Estimated by a model fitted to DFT

Q: What does ML-HSE06 give for Ba substituting for Sn and Si occupying one Sn site side by side in rutile SnO2?
A: The E_B (neutral) is 1.38 eV.

Q: What does estimated HSE06 give for the nearest-neighbour pair of a single O interstitial and one P atom in place of a host O atom in bixbyite In2O3 (remark: shallow levels aren't counted)?
A: The +3/+1 charge-state transition energy above the VBM is 1.93 eV.

Task: estimate the surrogate HSE06 result for B replacing a Si atom next to Zn replacing a Si atom in quartz (SiO2) [P3221].
Answer: binding energy (positive if they attract) (Fermi level at mid-gap) -0.98 eV

Task: estimate the ML-estimated HSE06 result for a vacant N site in the first coordination shell of a single Si vacancy in β-Si3N4.
Answer: binding energy (positive if they attract) (v_N(+1) + v_Si(0) → v_N–v_Si(+1)) 3.35 eV

Task: estimate the ML-estimated HSE06 result for Zn on La's site next to interstitial K in hexagonal La2O3.
Answer: binding energy (positive if they attract) (Fermi level at mid-gap) 0.79 eV

Task: estimate the ML-estimated HSE06 result for the nearest-neighbour configuration of one Hf atom in place of a host Zr atom and the W_Zr substitutional defect in m-ZrO2.
Answer: stabilization energy of the pair in Hf_Zr(0) + W_Zr(+2) → Hf_Zr–W_Zr(+2) 0.05 eV

Q: What does estimated HSE06 give for a complex of arsenic on the zirconium site and carbon in place of one oxygen atom in zircon, ZrSiO4?
A: The binding energy (positive if they attract) (As_Zr(+1) + C_O(0) → As_Zr–C_O(+1)) is 2.21 eV.

Q: What does estimated HSE06 give for Ge at a site normally held by Si directly beside P occupying one Si site in diamond cubic Si [Fd-3m]?
A: The binding energy for E_F pinned at the valence band's top is -0.01 eV.

Task: estimate the ML-predicted HSE06 result for an In_Ga substitution paired with an extra, interstitial Cl atom in hexagonal GaN (remark: shallow levels aren't counted).
Answer: transition level above valence band (0/-1) 2.47 eV

Task: estimate the ML-predicted HSE06 result for the La-on-Hf substitution as a nearest neighbour of the V_Hf defect in polar orthorhombic HfO2.
Answer: binding energy with pair and constituents neutral 1.28 eV

Task: estimate the surrogate HSE06 result for the Mn_i defect adjacent to the F_i defect in 4H-SiC (remark: shallow levels aren't counted).
Answer: transition level above valence band (+1/0) 1.57 eV

Q: What does estimated HSE06 give for C_i, q = +2 in GeO2 [P3121] (α-quartz)?
A: The hopping barrier for long-range diffusion is 1.41 eV.

Task: estimate the ML-HSE06 result for Cu on W's site next to interstitial O in 2H-WSe2.
Answer: binding energy (attraction positive) for Cu_W(-1) + O_i(0) → Cu_W–O_i(-1) 0.51 eV

Task: estimate the ML-estimated HSE06 result for a complex of an O atom occupying a P site and Sr in place of one Ga atom in zinc-blende GaP [F-43m].
Answer: neutral complex dissociation energy 3.01 eV

Task: estimate the ML-HSE06 result for a nearest-neighbor pair of indium on the cerium site and an iodine atom occupying an oxygen site in fluorite CeO2 (remark: shallow levels aren't counted).
Answer: 0/-2 thermodynamic level (from VBM) 3.36 eV

Task: estimate the ML-estimated r2SCAN result for the -2 state of P substituting As and migrating via a As vacancy in GaAs [F-43m] (zinc-blende).
Answer: diffusion barrier 2.53 eV